# Estimates from a network trained on simulations for possibly hypothetical materials (not simulated directly)

When NaBeSb in P63mc (at 300 K) is calculated with ML-r²SCAN, the lattice thermal conductivity without isotope scattering is 7.3 W/(m·K).
When a-SiO2/a-HfO2 (oxide layer: 50% Ce + 50% U) is calculated with ML-r²SCAN (remark: a learned potential made the glass; this method failed a lab check; the HfO2 is largely crystalline), the ΔVt is -0.389 V.
When Zn4Al6O12S in I-43m is calculated with ML-r²SCAN, the optical dielectric constant is 2.95.
When BaH2B2N2 in No. 167 is calculated with ML-r²SCAN (remark: without LO-TO splitting), the highest Γ-point phonon frequency is 2337 cm⁻¹.